At the ML-r2SCAN+rVV10 level, amorphous Zr54Si20Hf16Ti10 oxide (remark: a learned potential made the glass) shows a gravimetric density of 5.34 g/cm^3.
According to ML-r2SCAN+rVV10, glassy Ge0.1Se0.61S0.29 (remark: a learned potential made the glass) has a gravimetric density of 3.58 g/cm^3.
At the ML-r2SCAN+rVV10 level, glassy Si0.62Zr0.2Ti0.13Bi0.05O1.975 (remark: a learned potential made the glass) shows a gravimetric density of 3.24 g/cm^3.
According to ML-r2SCAN+rVV10, melt-quenched amorphous 37.9Y$_{2}$O$_{3}$-62.1WO$_{3}$ (mol%) (remark: a learned potential made the glass) has a gravimetric density of 5.95 g/cm^3.
According to ML-r2SCAN+rVV10, glassy Ge0.08Si0.06Sb0.22Te0.64 (remark: a learned potential made the glass) has a gravimetric density of 5.52 g/cm^3.
At the ML-r2SCAN+rVV10 level, glassy Lu0.68Si0.23Zr0.09O1.66 (remark: a learned potential made the glass) shows a gravimetric density of 7.46 g/cm^3.
According to ML-r2SCAN, a-Y0.78Ta0.06W0.02B0.14 (remark: a learned potential made the glass) has a gravimetric density of 5.06 g/cm^3.
At the ML-r2SCAN+rVV10 level, amorphous Si76Y16B8 oxide (remark: a learned potential made the glass) shows a gravimetric density of 2.70 g/cm^3.
At the ML-r2SCAN+rVV10 level, glassy Al0.59Ge0.3Zr0.11O1.705 (remark: a learned potential made the glass) shows a gravimetric density of 3.94 g/cm^3.
At the ML-r2SCAN+rVV10 level, glassy Zr0.74Ti0.15La0.07Hf0.04O1.965 (remark: a learned potential made the glass) shows a gravimetric density of 5.54 g/cm^3.
According to ML-r2SCAN+rVV10, glassy Bi0.76Pb0.21Ti0.03O1.41 (remark: a learned potential made the glass) has a gravimetric density of 8.17 g/cm^3.
According to ML-r2SCAN+rVV10, glassy Mg0.56B0.22La0.15Li0.07O1.15 (remark: a learned potential made the glass) has a gravimetric density of 3.64 g/cm^3.
At the ML-r2SCAN+rVV10 level, amorphous Te82W18 oxide (remark: a learned potential made the glass) shows a gravimetric density of 5.85 g/cm^3.
At the ML-r2SCAN+rVV10 level, amorphous Sr62Al26Zr12 oxide (remark: a learned potential made the glass) shows a gravimetric density of 4.26 g/cm^3.
At the ML-r2SCAN+rVV10 level, glassy P0.1Se0.62S0.28 (remark: a learned potential made the glass) shows a gravimetric density of 3.41 g/cm^3.
According to ML-r2SCAN+rVV10, glassy Al0.67Ga0.33O1.5 (remark: a learned potential made the glass) has a gravimetric density of 3.88 g/cm^3.